According to ML-DFT-r2SCAN, CaGe on Ga2AsP(110) has an interface energy of -0.14 J/m².
At the ML-DFT-r2SCAN level, the HfSiO4–Bi3Tc interface, with 2 O/nm² at the interface (remark: a learned potential made the glass) shows a unrelaxed work of separation of 0.68 J/m².
At the ML-HSE06 on a learned potential's paths level, migration of the scandium interstitial in scandium(III) sulfide (Fddd) (ion charge: 3, path: the easiest) shows a migration barrier of 2.14 eV.
According to ML-r2SCAN+rVV10, Ag2BaS2(0001) (P-3m1) deposited on SrAgP(0001) (P6_3/mmc) (remark: this method failed a lab check) has a work of separation of 1.41 J/m².
At the ML-DFT-r2SCAN level, AlLiSiC2 (P2_1/c) shows a bulk modulus of 153 GPa.
At the ML-BEEF-vdW, on RPBE's structures level, the (11-20) surface of TiScIn (P63/mmc) shows an adsorption energy of O by BEEF-vdW of -3.39 eV.
At the ML-DFT-r2SCAN level, Sc5TlGe2 (I4/mcm) shows a predicted band gap of 0.00 eV.
At the ML model of a learned potential level, a-Al0.59Si0.41O1.508N0.131 shows a density of 2.67 g/cm³.
At the ML-DFT-r2SCAN level, Co4Ga4Mn5Nd2Si3 (110) (I4/mmm) shows a work function of 3.76 eV.
At the ML-DFT-r2SCAN level, the neutral barium vacancy (V_Ba) in IrBaSb2 (Cmcm) (under barium-rich conditions) shows a formation energy of 3.92 eV.
According to ML-DFT-r2SCAN, Rh15Cr12V5Ti8 (Pmmm) has a formation energy of -0.43 eV per atom.
According to ML-DFT-r2SCAN, a dilute Sm solute in Mo (Im-3m) has a heat of solution from its element of 2.40 eV.